According to ML-r2SCAN meta-GGA, MgZn (space group R-3m) has a (ρλ)_max (worst transport axis) of 13.7 ×10⁻¹⁶ Ω m².
According to ML-r²SCAN+rVV10, a-La–Al–O–N (33.1 at.% La, 13.5 at.% Al, 20.3 at.% O and 33.1 at.% N) (remark: a learned potential made the glass) has an average cation coordination of 5.24.
At the ML-r²SCAN+rVV10 level, HgMnIn₄S₈ (space group Cm, no. 8) shows an E(VB) − E(VB−1) in the spin channel of the valence-band maximum of 0.134 eV.
At the ML-r2SCAN meta-GGA level, Ba₃Sr₃Sn₆Au₂ (space group C2/m, no. 12) shows a largest principal plasma frequency of 2.88 eV.
At the ML-r2SCAN meta-GGA level, Sc₂Mo₂OsPt (space group Pnma, no. 62) shows a volume-normalized absorption cross section of a small nanosphere in water (400–700 nm) of 10.6 μm²/μm³.
According to ML-r²SCAN+rVV10 shifted to the HSE06 gap, Ba4GeBr4 (space group C2/m) has a static index of refraction (electronic only) of 2.50.
At the ML-r2SCAN meta-GGA level, Hf₄C₂SbN (space group P6̄m2, no. 187) shows a fraction of daylight transmitted by a 10-nm-thick film of 32.0 %.
According to ML-r2SCAN meta-GGA, Y₂Ga₂AsPd₂ (space group Immm, no. 71) has a (ρλ)_max (worst transport axis) of 34.8 ×10⁻¹⁶ Ω m².
At the ML-r2SCAN meta-GGA level, SiTi2Zn3 (space group F-43m) shows an electronic DOS at the Fermi energy of 0.406 per eV per atom.
According to ML-r2SCAN meta-GGA, K₂LiAlF₆ (space group Fm3̄m, no. 225) has a theoretical density of 3.19 g/cc.
According to ML-r2SCAN meta-GGA, a (010)-oriented magnesium titanate surface (space group C2/c, no. 15) has a predicted E_g,surf of 3.75 eV.
At the ML-r2SCAN meta-GGA level, Sc₂V₂Fe₂Ni₂Sn (space group P3̄m1, no. 164) shows a volume-normalized absorption cross section of a small nanosphere in water (400–700 nm) of 12.8 μm²/μm³.